Surrogate-model predictions

formula; method; work of separation per unit area [J/m^2]
monoclinic MoO₂(010)/YbIn(110) junction; ML-r2SCAN+rVV10; 2.01
I4/mmm Ca4Bi2O(001) on Aea2 Si2CN4(100); ML-r2SCAN+rVV10; 0.95
SrO(100)/Ca₂Sn(001) junction; ML-r2SCAN+rVV10; 0.71
Tm(0001)/δ-NbN(100) junction; ML-r2SCAN+rVV10; 2.98